Estimated by a model fitted to DFT

diamond cubic Si (Fd-3m), interstitial Co next to interstitial O | estimated HSE06 | binding energy Eb for Co_i (q = +1) + O_i (q = 0) -> (Co_i–O_i) (q = +1) (energy cost of separating the pair) 0.41 eV
monoclinic ZrO2 (P21/c), Ba on Zr's site next to Sr on Zr's site | estimated HSE06 | binding energy Eb for Ba_Zr (q = -2) + Sr_Zr (q = -2) -> (Ba_Zr–Sr_Zr) (q = -4) (energy cost of separating the pair) -0.33 eV
zinc-blende GaAs, defect pair of Fe at an interstitial site and N on the As site | ML-estimated HSE06 | binding energy Eb for N_As (q = 0) + Fe_i (q = 0) -> (N_As–Fe_i) (q = 0) (energy cost of separating the pair) 0.16 eV
4H-SiC (P63mc), P on C's site next to interstitial Cl | ML-predicted HSE06 | binding energy Eb for neutral defects (energy cost of separating the pair) 2.04 eV
beta-Ga2O3 (C2/m), Al on Ga's site next to Fe on Ga's site | estimated HSE06 | binding energy Eb for neutral defects (energy cost of separating the pair) 0 eV
monoclinic HfO2 (P2_1/c), defect pair of Be at an interstitial site and Mn on the Hf site | surrogate HSE06 | binding energy Eb for Mn_Hf (q = -2) + Be_i (q = +2) -> (Mn_Hf–Be_i) (q = 0) (energy cost of separating the pair) 1.95 eV
rutile TiO2 (P4_2/mnm), defect pair of Mn at an interstitial site and Cu at an interstitial site | ML-predicted HSE06 | binding energy Eb for Cu_i (q = +2) + Mn_i (q = +4) -> (Cu_i–Mn_i) (q = +6) (energy cost of separating the pair) -0.2 eV
quartz (SiO2) (P3_221), defect pair of Cu at an interstitial site and F on the O site | ML-estimated HSE06 | binding energy Eb for EF at the VBM (energy cost of separating the pair) -1.83 eV
wurtzite ZnO, defect pair of Cu on the Zn site and C on the O site | surrogate HSE06 | binding energy Eb for C_O (q = +3) + Cu_Zn (q = 0) -> (C_O–Cu_Zn) (q = +3) (energy cost of separating the pair) 1.47 eV
zircon-type HfSiO4, defect pair of Be on the Si site and B on the Si site | surrogate HSE06 | binding energy Eb for neutral defects (energy cost of separating the pair) 1.19 eV
theta-Al2O3, defect pair of Y on the Al site and N on the O site | ML-estimated HSE06 | binding energy Eb for N_O (q = +1) + Y_Al (q = 0) -> (N_O–Y_Al) (q = +1) (energy cost of separating the pair) 0.2 eV